Surrogate-model predictions for known or invented materials (not first-principles results).

According to ML-r2SCAN+rVV10, the (0001) surface of In2Ge2S3 in P-3m1 (from the bulk band edges) has an ionization energy of 5.16 eV.
According to ML-r2SCAN, orthorhombic Co2Ta in Cmcm (remark: without LO-TO splitting) has a highest optical phonon frequency at Γ of 281 1/cm.
At the ML-r2SCAN+rVV10 with HSE06 band edges level, Ge at the Si position (Ge(Si)) in monoclinic BaSiAs2 in C2/c (in the growth that favours it most) (remark: further charges may be stable) shows an E_form (E_F at midgap) of 0.09 eV.
According to ML-r2SCAN, a (001)-oriented surface of tetragonal YLiCs2H6 in P4/mmm has a specific surface energy of 0.19 J m⁻².
According to ML-r2SCAN, a (100)-oriented surface of cubic PdS2 in Pa-3 has a ΔE_Cl* (r2SCAN) of 0.05 eV.
According to ML-r2SCAN, orthorhombic Pd5Co3 in Cmmm has a B_0 of 183 GPa.
At the ML-r2SCAN level, hexagonal MoCr2VMg2 in P6/mmm shows a B_0 of 88 GPa.
At the ML-r2SCAN level, a (100)-oriented surface of orthorhombic Ti3Y2LiNaO10 in Pna21 (from the bulk band edges) shows an ionization energy of 6.17 eV.
At the ML-r2SCAN+U level, tetragonal AlOF in P41212 shows a conduction-band effective mass of 0.48 m₀.
At the ML-r2SCAN+rVV10 level, rhombohedral Fe2O3 (10-11) covered by cubic ZnS (111)A, lattice match 3 (remark: this method failed a lab check) shows an ideal work of separation (W_sep) of 1.28 J m⁻².
At the ML-r2SCAN+rVV10 level, the LiF (110) (rock salt type)–CoAl (110) interface (remark: this method failed a lab check) shows a separation work of 0.58 J m⁻².
At the ML-r2SCAN level, an isolated Fe impurity in body-centered tetragonal In shows an enthalpy of dissolution of the solute from its elemental form of 1.42 eV.
According to ML-r2SCAN+rVV10, a (100)-oriented surface of monoclinic Zn33Be3S35 in P21 (from the bulk band edges) has an ionization energy of 6.05 eV.
According to ML-r2SCAN, rhombohedral Zn6LaBaP5 in R3m has an intrinsic resistivity at 300 K of 66 μΩ·cm.
According to ML-r2SCAN+rVV10, monoclinic HfS3 (001) covered by tetragonal MoO2 (100) (remark: this method failed a lab check) has an ideal work of separation (W_sep) of 0.17 J m⁻².
According to ML-r2SCAN+rVV10, a (001)-oriented surface of monoclinic AlTiSr4C2 in C2 has a vacuum work function of 2.96 eV.
At the ML-HSE06 level, cubic Sn2MnCs in Fd-3m shows an estimated E_g of 0.00 eV.
According to ML-r2SCAN, tetragonal ReLiSeO3 in I-4 has an elastic shear modulus of 6.9 GPa.
According to ML-r2SCAN+rVV10, the Ta3IrS8 bilayer (remark: this method failed a lab check) has a work of adhesion (W_ad) of 0.343 J m⁻².
According to ML-r2SCAN+rVV10, tetragonal RhIrSr in P4/nmm has a B_0 of 70 GPa.
According to ML-r2SCAN, triclinic CsHS2O6F2 in P-1 has a total (electronic + ionic) dielectric constant of 4.57.
At the ML-r2SCAN level, Li2CdPoO4 in I-42m shows an estimated E_g of 2.13 eV.
At the ML-r2SCAN level, Si44C26N20B10 glass (2.643 g/cm3) (remark: a learned potential made the glass) shows a static dielectric constant ε_0 of 11.6.
According to ML-r2SCAN, orthorhombic Ga2Y3La in Pmc21 has a formation energy per atom of -0.50 eV atom⁻¹.
At the ML-r2SCAN and HSE06 level, BaLa2V2RuO12 in P2/m shows a total (electronic + ionic) dielectric constant of 17.3.
According to ML-r2SCAN+rVV10, monoclinic Ga3Lu4Y9O23 in C2/m has a conduction-band effective mass of 1.06 m₀.
According to an ML model of the study of adsorption in HSE06 (starting from r2SCAN+rVV10's structures), a (0001)-oriented surface of trigonal Hf4Sc3CuSi4Sn9 in P3m1 has a carbon adsorption energy calculated with the HSE06 hybrid functional of 3.68 eV.
According to ML-r2SCAN+rVV10 with HSE06 band edges, trigonal BaZnO2 (10-10) contacted by tetragonal TaO2 (100) (remark: this method failed a lab check) has an n-SBH of 0.68 eV.
According to ML-r2SCAN with HSE06 band edges, ScNi2 on c-BN(110) (remark: this method failed a lab check) has an n-SBH of 2.89 eV.
At the ML-r2SCAN+rVV10 with HSE06 band edges level, the La2SiO5 (100) (X1 oxyorthosilicate type)–Mg (0001) interface shows an n-SBH of 1.69 eV.
According to ML-HSE06, orthorhombic Co2Zn3O5 in Cmc21 has an estimated E_g of 2.12 eV.
At the ML-r2SCAN level, a neutral vacant O site (Vac(O)) in tetragonal Mo2Ni5Sc6O20 in I4122 (O-rich) shows an E_form of 4.10 eV.